# Predictions of a model fitted to DFT for real and hypothetical materials

According to ML-r2SCAN+rVV10, Cu2 Hf1 Te4 Zn1 (P-42m, #111) has a net spin moment of 0.00 μB per atom. At the ML-r2SCAN level, Al12 Rh3 Ti1 (Fm-3m, #225) shows a net spin moment of 0.00 μB per atom. According to ML-r2SCAN, Au1 La3 S1 (Pm-3m, #221) has a net spin moment of 0.00 μB per atom. At the ML-r2SCAN level, Pt5 Rh24 (I4/m, #87) shows a net spin moment of 0.00 μB per atom. According to ML-HSE06, Ca1 Cs2 O4 Si1 (I-4, #82) has a net spin moment of 0.00 μB per atom. At the ML-r2SCAN level, Ni9 Ru1 Zr2 (P4/mmm, #123) shows a net spin moment of 0.29 μB per atom. At the ML-r2SCAN level, Ca2 Ge3 Pd1 (P6/mmm, #191) shows a net spin moment of 0.00 μB per atom. According to ML-r2SCAN+rVV10, ordered Sr1.75Ca0.25Ag2Te (P-6m2, #187) has a net spin moment of 0.00 μB per atom. At the ML-r2SCAN+rVV10 level, praseodymium orthovanadate (P21/c, #14) (remark: 4f moments left out) shows a net spin moment of 0.00 μB per atom. According to ML-r2SCAN+rVV10, UTa3 (Fm-3m) has a net spin moment of 0.00 μB per atom. At the ML-PBEsol level, Zr2TaMn15C9 (P-3m1) shows a net spin moment of 0.00 μB per atom. According to ML-r2SCAN+D4, Ag4 Sb1 Zr1 (I4mm, #107) has a net spin moment of 0.00 μB per atom. At the ML-r2SCAN+rVV10 level, Mg1 Pt2 Ti1 (P4/mmm, #123) shows a net spin moment of 0.00 μB per atom. At the ML-r2SCAN level, DyTe2Mo6Se6 (P-4) (remark: 4f moments left out) shows a net spin moment of 0.00 μB per atom. At the ML-r2SCAN+rVV10 level, Ca2 I1 N1 (R-3m, #166) shows a net spin moment of 0.00 μB per atom. According to ML-r2SCAN, Y(BF4)F (C2/c) has a net spin moment of 0.00 μB per atom.